Values estimated by a neural network (not calculations)

compound, theory, predicted band gap Eg of the first layer [eV]
"Ga0.125Al0.875As/In0.125Al0.125Ga0.75Sb heterostructure, strained to InAs (001)", ML-HSE06 + spin-orbit coupling, 1.0
InAs0.3125P0.6875/In0.625Ga0.375As on InP(001), ML-HSE06 + spin-orbit coupling, 1.0
"InP/Ga0.5In0.5N heterostructure, strained to In0.375Al0.625P (001)", ML-HSE06 + spin-orbit coupling, 1.5
"Zn0.75Mg0.25O/Mg0.75Cd0.25O heterostructure, strained to ZnO (10−10)", ML-HSE06 + spin-orbit coupling, 3.0
Ge/Al0.9375Ga0.0625As on Si0.25Ge0.75(110), ML-HSE06 + spin-orbit coupling, 0.7
Hg0.5Zn0.5Se/CdS0.75Te0.25 on Al0.5Ga0.5As0.25Sb0.75(001), ML-HSE06 + spin-orbit coupling, 0.7
"In0.5Ga0.5As0.1875P0.8125/Ga0.125In0.875P heterostructure, strained to In0.4375Ga0.5625P (001)", ML-HSE06 + spin-orbit coupling, 1.7
InSb/In0.375Al0.625Sb on ZnSe(001), ML-HSE06 + spin-orbit coupling, 0.09
"Mg0.0625Zn0.9375Te/ZnTe heterostructure, strained to ZnTe (001)", ML-HSE06 + spin-orbit coupling, 2.0
"In0.375Ga0.625As0.875Sb0.125/Ga0.625In0.375As heterostructure, strained to InP (001)", ML-HSE06 + spin-orbit coupling, 0.49
In0.1875Ga0.8125As0.8125P0.1875/AlP0.625Sb0.375 on GaAs(001), ML-HSE06 + spin-orbit coupling, 1.2
"AlSb0.625As0.375/Al0.625Ga0.375As0.4375Sb0.5625 heterostructure, strained to InP (001)", ML-HSE06 + spin-orbit coupling, 1.4
"GaSb/In0.375Al0.625As0.4375Sb0.5625 heterostructure, strained to Sn (001)", ML-HSE06 + spin-orbit coupling, 0.34
"Mg0.875Zn0.125S/GaAs heterostructure, strained to GaAs (001)", ML-HSE06 + spin-orbit coupling, 4.3
"InP/Ge heterostructure, strained to GaSb (110)", ML-HSE06 + spin-orbit coupling, 0.8
"Ge0.3125Si0.6875/Ge0.28125Si0.71875 heterostructure, strained to GaSb (110)", ML-HSE06 + spin-orbit coupling, 0.15